ML-r²SCAN+rVV10 predicts that AgCuIn2Te4 (space group I-42m) (at 300 K) has a constant-volume volumetric heat capacity ρc_v of 1.3 MJ/(m³ K). ML-DFT-r2SCAN gives Mg16NbAgSe15S6 (space group Imma) (at T = 300 K) a constant-volume volumetric heat capacity ρc_v of 1.8 MJ/(m³ K). ML-DFT-r2SCAN gives Na3Ta3O6(LaO3)2 (space group P-62m) (at T = 300 K) a constant-volume volumetric heat capacity ρc_v of 2.5 MJ/(m³ K). ML-r²SCAN+rVV10 predicts that MgZn3Ga8Se16 (space group C2) (at T = 300 K) has a constant-volume volumetric heat capacity ρc_v of 1.6 MJ/(m³ K). ML-DFT-r2SCAN predicts that NaYSiS4 (space group P2_1) (at T = 300 K) has a constant-volume volumetric heat capacity ρc_v of 1.6 MJ/(m³ K). ML-DFT-r2SCAN gives Ba5Ga2FeAs4N2 (space group Cmce) (at T = 300 K) a constant-volume volumetric heat capacity ρc_v of 1.5 MJ/(m³ K). ML-r²SCAN+rVV10 gives MgSc2CdTe5 (space group P-3m1) (at T = 300 K) a constant-volume volumetric heat capacity ρc_v of 1.3 MJ/(m³ K). ML-r²SCAN+U predicts that Sr6Ru5O15 (space group R32) (at 300 K) has a constant-volume volumetric heat capacity ρc_v of 2.5 MJ/(m³ K). ML-DFT-r2SCAN predicts that Sr3MgSiO6 (space group R-3c) (at T = 300 K) has a constant-volume volumetric heat capacity ρc_v of 2.6 MJ/(m³ K). ML-DFT-r2SCAN gives Mg3Ag3SnPtCl6F9 (space group Cc) (at T = 300 K) a constant-volume volumetric heat capacity ρc_v of 2.1 MJ/(m³ K). ML-r²SCAN+rVV10 predicts that Sr3Mn2SbP2 (space group I4/mmm) (at T = 300 K) has a constant-volume volumetric heat capacity ρc_v of 1.5 MJ/(m³ K). ML-DFT-r2SCAN predicts that Sr2Hf2AlGa3O12 (space group R-3c) (at 300 K) has a constant-volume volumetric heat capacity ρc_v of 2.4 MJ/(m³ K). ML-DFT-r2SCAN gives Ga3LaSe6 (space group R-3) (at 300 K) a constant-volume volumetric heat capacity ρc_v of 1.4 MJ/(m³ K). ML-DFT-r2SCAN predicts that Ag2SiSe3 (space group Cc) (at 300 K) has a constant-volume volumetric heat capacity ρc_v of 1.6 MJ/(m³ K). ML-r²SCAN+U predicts that BaSr7MnZr7O24 (space group R3m) (at T = 300 K) has a constant-volume volumetric heat capacity ρc_v of 2.5 MJ/(m³ K). ML-DFT-r2SCAN gives La2Si2O7 (space group P4_12_12) (at T = 300 K) a constant-volume volumetric heat capacity ρc_v of 2.1 MJ/(m³ K). ML-DFT-r2SCAN predicts that GeRuSe (space group Pmn2_1) (at T = 300 K) has a constant-volume volumetric heat capacity ρc_v of 2.2 MJ/(m³ K). ML-DFT-r2SCAN gives Ag2ZnSiSe2S2 (space group Fmm2) (at T = 300 K) a constant-volume volumetric heat capacity ρc_v of 1.7 MJ/(m³ K). ML-DFT-r2SCAN gives CaLaGaTeO6 (space group P21) (at 300 K) a constant-volume volumetric heat capacity ρc_v of 2.6 MJ/(m³ K). ML-DFT-r2SCAN gives Cu2MgSnSe4 (space group I-42m) (at T = 300 K) a constant-volume volumetric heat capacity ρc_v of 1.6 MJ/(m³ K). ML-DFT-r2SCAN gives Ba3Zn2Hg4S9 (space group P1) (at 300 K) a constant-volume volumetric heat capacity ρc_v of 1.5 MJ/(m³ K). ML-r²SCAN+rVV10 gives ZnSnS2 (space group P2_1/c) (at T = 300 K) a constant-volume volumetric heat capacity ρc_v of 1.7 MJ/(m³ K). ML-DFT-r2SCAN predicts that NaGaO2 (space group I-42d) (at T = 300 K) has a constant-volume volumetric heat capacity ρc_v of 2.5 MJ/(m³ K). ML-DFT-r2SCAN gives TiSi26C27 (space group F-43m) (at T = 300 K) a constant-volume volumetric heat capacity ρc_v of 2.2 MJ/(m³ K).